## K3Cd2GeBr9 (P-3m1)
ML-r²SCAN+rVV10 results
in-plane (ab) electron effective mass: 0.27 m_e

## Ca4MgS5 (Immm)
ML-HSE06 results
electronic dipole polarizability: 29 Å³ per formula unit